1. SrSbO3Br [Pnma]: ML-r2SCAN meta-GGA energy separation ΔE to the next valence band 0.001 eV
2. MgCdGe2P4 [I-4]: ML-r2SCAN+rVV10 energy separation ΔE to the next valence band 0.084 eV
3. N14H20O2Se [P1]: ML-r2SCAN+rVV10 energy separation ΔE to the next valence band 0.069 eV
4. NiSnO3 [Cmcm]: ML-r2SCAN meta-GGA energy separation ΔE to the next valence band 0.103 eV
5. CsMgF3 [Pm-3m]: ML-r2SCAN meta-GGA energy separation ΔE to the next valence band 0.000 eV
6. MnZrSe3 [Fddd]: ML-r2SCAN meta-GGA energy separation ΔE to the next valence band 0.006 eV
7. KLa5Ta2O13 [C2/m]: ML-r2SCAN meta-GGA energy separation ΔE to the next valence band 0.006 eV
8. Sr2HIO6 [P1]: ML-r2SCAN meta-GGA energy separation ΔE to the next valence band 0.077 eV
9. KCaLa(RhO3)2 [R3m]: ML-r2SCAN meta-GGA energy separation ΔE to the next valence band 0.057 eV
10. C13H12ZnN8 [P-1]: ML-r2SCAN+rVV10 energy separation ΔE to the next valence band 0.021 eV
11. Sr3SiO5 [P4/ncc]: ML-r2SCAN meta-GGA energy separation ΔE to the next valence band 0.000 eV
12. Ca3PF3 [P-3m1]: ML-r2SCAN meta-GGA energy separation ΔE to the next valence band 0.002 eV
13. Ra2IClF2 [R-3m]: ML-r2SCAN+rVV10 energy separation ΔE to the next valence band 0.002 eV
14. Cs6Sr12La2Mg3I42 [I4/m]: ML-r2SCAN+rVV10 energy separation ΔE to the next valence band 0.000 eV
15. CaNaLaTeS2 [Cmcm]: ML-r2SCAN meta-GGA energy separation ΔE to the next valence band 0.078 eV
16. HYCr2O8 [Pbca]: ML-r2SCAN meta-GGA energy separation ΔE to the next valence band 0.000 eV
17. Bi2TeSe2 [R3m]: ML-r2SCAN meta-GGA energy separation ΔE to the next valence band 0.496 eV
18. CaIn4Te7 [Pmn21]: ML-r2SCAN+rVV10 energy separation ΔE to the next valence band 0.001 eV
19. C20H12B2Br2 [P2_1/c]: ML-r2SCAN+rVV10 energy separation ΔE to the next valence band 0.001 eV
20. Rb3AuBi4 [Pmmn]: ML-r2SCAN meta-GGA energy separation ΔE to the next valence band 0.012 eV
21. KTlIn2I4 [Fmm2]: ML-r2SCAN+rVV10 energy separation ΔE to the next valence band 1.131 eV
22. Na3Y3TiS8 [R-3m]: ML-r2SCAN meta-GGA energy separation ΔE to the next valence band 0.001 eV
23. KBi(SO4)2 [R-3]: ML-r2SCAN meta-GGA energy separation ΔE to the next valence band 0.228 eV
24. La4O4Se3 [Amm2]: ML-r2SCAN meta-GGA energy separation ΔE to the next valence band 0.062 eV